{"formula": "ruthenium(10-10)/α-In2Se3 monolayer (tetrahedral indium down)", "xc": "ML-r²SCAN+rVV10 with HSE06 band edges", "remark": "this method failed a lab check", "n-SBH [eV]": 0.24}
{"formula": "tantalum nitride (100)/WSSe monolayer (Se side down)", "xc": "ML-r²SCAN+rVV10 with HSE06 band edges", "remark": "this method failed a lab check", "n-SBH [eV]": 0.43}
{"formula": "vanadium ditelluride/tin disulfide monolayer", "xc": "ML-r²SCAN+rVV10 with HSE06 band edges", "remark": "this method failed a lab check", "n-SBH [eV]": 0.26}
{"formula": "niobium disulfide/MoSSe monolayer (Se side down)", "xc": "ML-r²SCAN+rVV10 with HSE06 band edges", "remark": "this method failed a lab check", "n-SBH [eV]": 1.84}
{"formula": "ruthenium dioxide (110)/gallium selenide monolayer", "xc": "ML-r²SCAN+rVV10 with HSE06 band edges", "remark": "this method failed a lab check", "n-SBH [eV]": 2.09}
{"formula": "tungsten disilicide (110)/MoSSe monolayer (S side down)", "xc": "ML-r²SCAN+rVV10 with HSE06 band edges", "remark": "this method failed a lab check", "n-SBH [eV]": 0.44}
{"formula": "Td-MoTe2/zirconium disulfide monolayer", "xc": "ML-r²SCAN+rVV10 with HSE06 band edges", "remark": "this method failed a lab check", "n-SBH [eV]": 0.27}
{"formula": "tantalum disulfide/bismuth oxybromide monolayer", "xc": "ML-r²SCAN+rVV10 with HSE06 band edges", "remark": "this method failed a lab check", "n-SBH [eV]": 1.23}
{"formula": "cobalt disilicide (111)/arsenene monolayer", "xc": "ML-r²SCAN+rVV10 with HSE06 band edges", "remark": "this method failed a lab check", "n-SBH [eV]": 0.83}
{"formula": "palladium(111)/titanium trisulfide monolayer", "xc": "ML-r²SCAN+rVV10 with HSE06 band edges", "remark": "this method failed a lab check", "n-SBH [eV]": 0.33}
{"formula": "platinum(111)/palladium diselenide monolayer", "xc": "ML-r²SCAN+rVV10 with HSE06 band edges", "remark": "this method failed a lab check", "n-SBH [eV]": 1.05}
{"formula": "zirconium ditelluride/platinum ditelluride monolayer", "xc": "ML-r²SCAN+rVV10 with HSE06 band edges", "remark": "this method failed a lab check", "n-SBH [eV]": 0.88}
{"formula": "magnesium(0001)/platinum disulfide monolayer", "xc": "ML-r²SCAN+rVV10 with HSE06 band edges", "remark": "this method failed a lab check", "n-SBH [eV]": 1.24}
{"formula": "bismuth(01-12)/tungsten disulfide monolayer", "xc": "ML-r²SCAN+rVV10 with HSE06 band edges", "remark": "this method failed a lab check", "n-SBH [eV]": 0.52}
{"formula": "tantalum nitride (110)/platinum disulfide monolayer", "xc": "ML-r²SCAN+rVV10 with HSE06 band edges", "remark": "this method failed a lab check", "n-SBH [eV]": 1.61}
{"formula": "vanadium disulfide/zirconium trisulfide monolayer", "xc": "ML-r²SCAN+rVV10 with HSE06 band edges", "remark": "this method failed a lab check", "n-SBH [eV]": 0.95}
{"formula": "bismuth(0001)/α-In2Se3 monolayer (octahedral indium down)", "xc": "ML-r²SCAN+rVV10 with HSE06 band edges", "remark": "this method failed a lab check", "n-SBH [eV]": -0.43}
{"formula": "PtTe/zirconium disulfide monolayer", "xc": "ML-r²SCAN+rVV10 with HSE06 band edges", "remark": "this method failed a lab check", "n-SBH [eV]": 0.29}
{"formula": "bismuth(01-12)/molybdenum diselenide monolayer", "xc": "ML-r²SCAN+rVV10 with HSE06 band edges", "remark": "this method failed a lab check", "n-SBH [eV]": 0.55}
{"formula": "rhenium(0001)/zirconium diselenide monolayer", "xc": "ML-r²SCAN+rVV10 with HSE06 band edges", "remark": "this method failed a lab check", "n-SBH [eV]": 0.30}
{"formula": "monolayer PdS2 on Ti(0001)", "xc": "ML-r²SCAN+rVV10 with HSE06 band edges", "remark": "this method failed a lab check", "n-SBH [eV]": 1.38}
{"formula": "chromium(100)/tin monoxide monolayer", "xc": "ML-r²SCAN+rVV10 with HSE06 band edges", "remark": "this method failed a lab check", "n-SBH [eV]": 1.98}
{"formula": "copper(100)/hafnium diselenide monolayer", "xc": "ML-r²SCAN+rVV10 with HSE06 band edges", "remark": "this method failed a lab check", "n-SBH [eV]": 0.20}
{"formula": "Nb2CS2/platinum disulfide monolayer", "xc": "ML-r²SCAN+rVV10 with HSE06 band edges", "remark": "this method failed a lab check", "n-SBH [eV]": 1.42}